Estimates, from a fitted model

For each compound: ML-estimated volume per atom [Å³]; ML-estimated bulk modulus B [GPa]; ML-estimated room-temperature thermal conductivity [W m⁻¹ K⁻¹]; ML-estimated highest phonon frequency [meV]
La2MnMoO6: 12.96 138 2.6 84.7
As2H12Mn2O11: 9.66 40.4 1.4 351
Ba3Na3InAs4: 30.0 33.6 1.1 27.4
GaNSc3: 16.67 122 26 63.1
As3Ca3OTa: 24.2 49.3 2.0 72.3
Ge2O2Sm: 16.62 90 11 71.0
NNbSi: 11.85 245 31 72.7
NdTc2: 19.14 139 12 32.7
B6Ho5Ir2: 14.60 158 4.9 86.8
Fe3H12N2O16Se4: 10.34 41.3 1.4 307
AsCr2Cs3O11: 19.51 21.0 1.1 126
ErMo2Ni10: 12.47 197 19 37.4
AsFO4Sr2: 14.87 75 1.9 110
As2CdKPd (P-1, #2): 23.8 37.0 6.5 29.9
ORb2Se3W: 30.8 14.4 0.71 95.1
Ag4CoF3O4Si: 13.14 86 1.0 107